Estimated by a model fitted to DFT

[ML-HSE06] monoclinic ZrO2 in P21/c, interstitial Mn next to interstitial O (remark: shallow levels aren't counted): transition level above valence band (-1/-2) = 4.05 eV
[estimated HSE06] β-Ga2O3 in C2/m, interstitial chlorine atom complexed with an iron-for-gallium substitution: binding energy (positive if they attract) (between neutral defects) = 0.41 eV
[estimated HSE06] zinc-blende Si0.5Ge0.5, interstitial hydrogen atom complexed with an interstitial beryllium atom, ordered alloy structure: binding energy (positive if they attract) (Be_i(0) + H_i(+1) → Be_i–H_i(+1)) = 1.48 eV
[surrogate r2SCAN] C in Fd-3m, O migration by the interstitial mechanism, diamond-cubic, charge 0: migration barrier = 3.51 eV
[ML-predicted HSE06] gallium nitride GaN, interstitial chlorine atom complexed with a scandium-for-gallium substitution (remark: shallow levels aren't counted): transition level above valence band (0/-1) = 2.47 eV
[ML-predicted HSE06] α-quartz SiO2 in P3221, Zr on Si's site next to interstitial Fe: binding energy (positive if they attract) (Zr_Si(0) + Fe_i(+2) → Zr_Si–Fe_i(+2)) = 0.42 eV
[ML-estimated HSE06] ordered Hf0.5Zr0.5O2 in Pc, interstitial carbon atom complexed with an indium-for-hafnium substitution, ordered alloy structure (remark: shallow levels aren't counted): transition level above valence band (+3/0) = 3.26 eV
[ML-HSE06] magnesium oxide MgO, interstitial chlorine atom complexed with a scandium-for-magnesium substitution: binding energy (positive if they attract) (Fermi level at the valence band's top) = -0.37 eV
[ML-estimated HSE06] 4H-SiC, interstitial fluorine atom complexed with a boron-for-carbon substitution: binding energy (positive if they attract) (B_C(-1) + F_i(-1) → B_C–F_i(-2)) = -0.35 eV
[surrogate HSE06] ferroelectric orthorhombic HfO2, niobium-for-hafnium substitution complexed with a fluorine-for-oxygen substitution (remark: shallow levels aren't counted): transition level above valence band (0/-2) = 5.39 eV
[estimated HSE06] aluminum nitride AlN, interstitial lithium atom complexed with a scandium-for-aluminum substitution: binding energy (positive if they attract) (Sc_Al(0) + Li_i(+1) → Sc_Al–Li_i(+1)) = 0.18 eV
[surrogate HSE06] h-BN in P63/mmc, interstitial iron atom complexed with a vacancy on the nitrogen sublattice: binding energy (positive if they attract) (between neutral defects) = 3.38 eV
[estimated HSE06] gallium arsenide GaAs, interstitial vanadium atom complexed with a boron-for-gallium substitution: binding energy (positive if they attract) (Fermi level at the conduction band's bottom) = 0.26 eV
[ML-HSE06] diamond cubic Si in Fd-3m, P on Si's site next to interstitial H: binding energy (positive if they attract) (Fermi level at the conduction band's bottom) = 0.95 eV
[estimated HSE06] β-Si3N4 in P63/m, Hf on Si's site next to a vacancy of Si (remark: shallow levels aren't counted): transition level above valence band (-3/-4) = 3.27 eV
[ML-predicted HSE06] α-Al2O3 in R-3c, F on O's site next to interstitial O (remark: shallow levels aren't counted): transition level above valence band (+1/-1) = 3.33 eV
[ML-estimated HSE06] gallium phosphide GaP, interstitial oxygen atom complexed with a silicon-for-gallium substitution: binding energy (positive if they attract) (Fermi level at the conduction band's bottom) = 0.32 eV
[estimated HSE06] antiferrodistortive SrTiO3, interstitial vanadium atom complexed with an interstitial nitrogen atom: binding energy (positive if they attract) (N_i(+2) + vanadium_i(+3) → N_i–vanadium_i(+5)) = -0.06 eV
[ML-estimated r2SCAN] aluminum arsenide AlAs, migration of the F_As–V_As pair, charge state +3: migration barrier = 2.34 eV
[ML-HSE06] tungstenite (WS2) in P63/mmc, silicon-for-sulfur substitution complexed with a selenium-for-sulfur substitution: binding energy (positive if they attract) (Se_S(0) + Si_S(0) → Se_S–Si_S(0)) = 0.09 eV
[estimated HSE06] bixbyite In2O3 in Ia-3, tungsten interstitial migration, charge state +4: migration barrier = 1.63 eV
[ML-estimated HSE06] bixbyite Y2O3 in Ia-3, migration of the Te_O–V_O pair, charge state -2: migration barrier = 3.43 eV
[ML-estimated HSE06] indium gallium zinc oxide InGaZnO4 in P2/m, beryllium-for-gallium substitution complexed with an aluminum-for-zinc substitution, ordered alloy structure (remark: shallow levels aren't counted): transition level above valence band (+1/0) = 0.41 eV
[ML-HSE06] rutile SnO2 in P42/mnm, As on Sn's site next to In on Sn's site: binding energy (positive if they attract) (Fermi level at mid-gap) = 0.61 eV
[ML-estimated HSE06] hafnon (HfSiO4), zinc-for-silicon substitution complexed with a barium-for-hafnium substitution (remark: shallow levels aren't counted): transition level below conduction band (-3/-4) = 4.41 eV
[ML-HSE06] zinc oxide ZnO, interstitial nitrogen atom complexed with a zirconium-for-zinc substitution: binding energy (positive if they attract) (Fermi level at mid-gap) = 1.27 eV